# Predictions of a model fitted to DFT for known or invented materials (not calculations)

C14H8Cu2N6S (C2/c), N and S on each other's sites, charge: 0 / ML-r²SCAN+rVV10 / close anti-site pair energy 0.42 eV
In0.125Ga0.875As0.5625P0.4375/Al0.1875Ga0.8125As on InP(001) / ML-HSE06+SOC (remark: this method failed a lab check) / conduction band offset (Al0.1875Ga0.8125As relative to In0.125Ga0.875As0.5625P0.4375) 0.03 eV
Pb2Se3Sr (Immm) / ML-r²SCAN and r²SCAN+rVV10 / high-frequency dielectric constant ε∞ 10.3
non-crystalline GeSiAsSe (atomic ratio Ge:Si:As:Se = 35:14:13:38) / an ML model of a learned potential / density ρ 4.26 g/cm3
Lu5Si3 on diamond(001) / ML-r²SCAN with HSE06 band edges (remark: this method failed a lab check) / n-type barrier height 4.20 eV
non-crystalline Zr–Ga–La–Si–O (16.5 at.% Zr, 8.6 at.% Ga, 6.8 at.% La, 3.9 at.% Si and 64.1 at.% O) / ML-r²SCAN with HSE06's shift (remark: a learned potential made the glass; this method failed a lab check) / predicted Tauc optical gap 5.32 eV
Cr (Im-3m), dilute Mn solute / ML-DFT (r2SCAN) / heat of solution ΔH_sol from the pure element 0.26 eV
Cl2GeSn3 (C2/m), temperature: 300 / ML-DFT (r2SCAN) / isotopically pure average lattice thermal conductivity at 300 K (r2SCAN, BTE) 1.18 W/(m·K)